Output of a DFT surrogate for materials that may not exist:

At the ML-r2SCAN level, crystalline Zr3WN4 on amorphous HfSiO4 (remark: a learned potential made the glass; this method failed a lab check) shows an effective work function of 4.60 eV. At the ML-r2SCAN level, Th₄Al₁₄Ni₅PdRh₄ (P4/mmm, No. 123) shows a predicted band gap of 0.00 eV. At the ML-r²SCAN+D4 level, ThSiS4 (I41/a) shows a predicted band gap of 2.13 eV. According to ML-r²SCAN with HSE06's shift, amorphous Ba–Sb–Se–S (17 at.% Ba, 24 at.% Sb, 21 at.% Se and 38 at.% S) (remark: a learned potential made the glass; this method failed a lab check) has a predicted Tauc gap of 1.95 eV. At the ML-r2SCAN level, the (100) surface of InPd2I5 (Cmcm) shows a surface energy of 0.05 J/m2. According to ML-r2SCAN, the (10-10) surface of Pb2O3 (P-31m) has a surface energy of 0.38 J/m2. According to ML-HSE06, Na₂LiAg₃O₆ (C2/m, No. 12) has a predicted band gap of 2.04 eV. At the ML-r²SCAN with HSE06 band edges level, Se replacing As (Se(As)) in ZnGa₄As₄S (R3m, No. 160) (remark: further charges may be stable) shows a transition level above valence band (0/-1) of 1.71 eV. At the ML-HSE06 level, a missing O atom (v(O)) in Ba₂O(CN₂) (R-3m, No. 166) (remark: further charges may be stable) shows a transition level above valence band (+1/0) of 3.28 eV. At the ML model of a learned potential level, amorphous Si₀.₇₃Sc₀.₁₉Al₀.₀₈Ox shows a density of 2.44 g/cm³. At the ML-HSE06 level, Na₂AlNbO₅ (Ima2, No. 46) shows a predicted band gap of 4.31 eV. According to ML-r²SCAN+rVV10, the (100) surface of Sr9Ca3Al4As12 (P2/m) (from the bulk band edges) has an ionization energy of 3.30 eV.